Surrogate-model predictions

Cu₂O (Pn3̄m, cubic), Pdᵢ migration, cuprite, charge state +2 by ML-estimated HSE06 -> migration barrier 0.64 eV
In₂O₃ (Ia3̄, cubic), Nᵢ migration, bixbyite, charge state +1 by ML-estimated HSE06 -> migration barrier 2.04 eV
SiC (P6₃mc, hexagonal), migration of the Co_C–V_C pair, 4H, charge state +1 by estimated HSE06 -> migration barrier 4.99 eV
ZnTe (F4̄3m, cubic), migration of the Se_Te–V_Te pair, zinc-blende, charge state +1 by estimated HSE06 -> migration barrier 1.83 eV
HfSiO₄ (I4₁/amd, tetragonal), Mnᵢ migration, zircon-type, charge state 0 by surrogate r2SCAN -> migration barrier 0.59 eV
GaN (P6₃mc, hexagonal), migration of the Nb_Ga–V_Ga pair, wurtzite, charge state -2 by ML-r2SCAN -> migration barrier 2.51 eV
GaAs (F4̄3m, cubic), Nbᵢ migration, zinc-blende, charge state +2 by estimated HSE06 -> migration barrier 1.88 eV
ZnSe (F4̄3m, cubic), Pdᵢ migration, zinc-blende, charge state +1 by ML-predicted r2SCAN -> migration barrier 0.28 eV